Properties predicted by machine learning for known or invented materials (not simulated directly)

According to ML-r2SCAN meta-GGA, CeGaCr2S6 (space group P21/m) has a mean phonon frequency of 229 cm-1. At the ML-r2SCAN meta-GGA level, Na2Si5Ag3H30 (space group P-42m) shows a mean phonon frequency of 910 cm-1.